formula & theory & density [g/cm³] \\
\hline
non-crystalline SiMgO$_{x}$N$_{y}$ (Si:Mg = 60:40, O:N = 90:10) & an ML model of a learned potential & 2.6 \\
non-crystalline S$_{0.48}$Ga$_{0.44}$Si$_{0.08}$ & an ML model of a learned potential & 3.4 \\
non-crystalline Al$_{0.46}$Si$_{0.29}$La$_{0.25}$O$_{x}$ & an ML model of a learned potential & 3.7 \\
non-crystalline silicon aluminum oxynitride (Si$_{0.78}$Al$_{0.22}$O$_{1.398}$N$_{0.328}$) & an ML model of a learned potential & 2.5 \\
non-crystalline silicon tantalum yttrium oxynitride (Si$_{0.43}$Ta$_{0.35}$Y$_{0.22}$O$_{1.12}$N$_{0.63}$) & an ML model of a learned potential & 5.4 \\
non-crystalline Sr$_{0.35}$Si$_{0.35}$Sc$_{0.3}$O$_{x}$ & an ML model of a learned potential & 3.6 \\
non-crystalline tantalum magnesium silicon scandium oxynitride (Ta$_{0.37}$Mg$_{0.24}$Si$_{0.2}$Sc$_{0.19}$O$_{0.925}$N$_{0.617}$) & an ML model of a learned potential & 5.6 \\
non-crystalline Te$_{0.85}$As$_{0.09}$Sb$_{0.06}$ & an ML model of a learned potential & 5.9 \\
amorphous Al78Si15Ca7 oxide & an ML model of a learned potential & 2.9 \\
non-crystalline Al$_{0.4}$Ta$_{0.34}$La$_{0.26}$O$_{x}$ & an ML model of a learned potential & 5.9 \\
amorphous Si55Al40Sr5 oxynitride with 10% N & an ML model of a learned potential & 2.7 \\
amorphous Ge10Ga9Se51As30 & an ML model of a learned potential & 4.4 \\
non-crystalline silicon yttrium tantalum oxynitride (Si$_{0.5}$Y$_{0.41}$Ta$_{0.09}$O$_{1.038}$N$_{0.535}$) & an ML model of a learned potential & 4.5 \\
non-crystalline Se$_{0.32}$S$_{0.28}$Sb$_{0.21}$Te$_{0.12}$Ge$_{0.07}$ & an ML model of a learned potential & 4.4 \\
non-crystalline silicon titanium oxynitride (Si$_{0.61}$Ti$_{0.39}$O$_{1.505}$N$_{0.33}$) & an ML model of a learned potential & 3.0 \\
non-crystalline Ti$_{0.4}$Y$_{0.32}$Si$_{0.28}$O$_{x}$ & an ML model of a learned potential & 4.1 \\
amorphous Sb83Y17 oxynitride with 6% N & an ML model of a learned potential & 4.9 \\
amorphous As19Ge7Te62Se12 & an ML model of a learned potential & 5.3 \\
amorphous Ge75Al25 oxynitride with 13% N & an ML model of a learned potential & 3.5 \\
non-crystalline Si$_{0.54}$Te$_{0.21}$Sb$_{0.16}$Se$_{0.09}$ & an ML model of a learned potential & 4.2 \\
non-crystalline Sc$_{0.56}$Si$_{0.31}$Al$_{0.13}$O$_{x}$ & an ML model of a learned potential & 3.2 \\
non-crystalline Se$_{0.59}$Si$_{0.23}$Ge$_{0.18}$ & an ML model of a learned potential & 3.6 \\
amorphous Se94Sc6 oxide & an ML model of a learned potential & 3.7 \\
a-Ga$_{0.82}$Si$_{0.18}$ & an ML model of a learned potential & 4.5 \\